Machine-learning estimates for possibly hypothetical materials

Task: estimate the ML-r2SCAN result for In2VO4(AsO4) in Amm2.
Answer: electron DOS effective mass 5.0 m_e

Q: What does ML-r2SCAN give for Ca2Na3AsO6 in C2/m?
A: The electron DOS effective mass is 0.42 m_e.

Q: What does ML-r2SCAN+rVV10 give for In3SBr7 in P3m1?
A: The electron DOS effective mass is 0.38 m_e.

Task: estimate the ML-r2SCAN result for BaNbF7 in Pa-3.
Answer: electron DOS effective mass 26.5 m_e

Task: estimate the ML-r2SCAN+U+rVV10 result for Rb2CeBr5 in P4/mmm.
Answer: electron DOS effective mass 23.9 m_e

Task: estimate the ML-r2SCAN result for Rb3GaC12O12F18 in P-3.
Answer: electron DOS effective mass 12.6 m_e

Q: What does ML-r2SCAN+rVV10 give for C16H16NO2Ru in P-1?
A: The electron DOS effective mass is 9.4 m_e.

Task: estimate the ML-r2SCAN result for Hf14Zr7Si3O48 in P3.
Answer: electron DOS effective mass 5.5 m_e

Task: estimate the ML-r2SCAN result for K2Ti3O7 in P2_1/m.
Answer: electron DOS effective mass 7.5 m_e

Task: estimate the ML-r2SCAN+U result for SiPaO4 in Cmcm.
Answer: electron DOS effective mass 10.1 m_e

Q: What does ML-r2SCAN+rVV10 give for ErSI in Pmmn?
A: The electron DOS effective mass is 1.42 m_e.

Q: What does ML-r2SCAN+rVV10 give for Ba2GeP2 in P2_1/c?
A: The electron DOS effective mass is 1.10 m_e.

Q: What does ML-r2SCAN+U give for GaVO3 in P-1?
A: The electron DOS effective mass is 7.4 m_e.

Q: What does ML-r2SCAN give for Cs2Rb3AtI6 in C2/m?
A: The electron DOS effective mass is 2.21 m_e.

Task: estimate the ML-r2SCAN result for DyBa2OsO6(O2) in P2/m.
Answer: electron DOS effective mass 3.8 m_e

Q: What does ML-r2SCAN give for Cd2InNbO6 in Fm-3m?
A: The electron DOS effective mass is 0.41 m_e.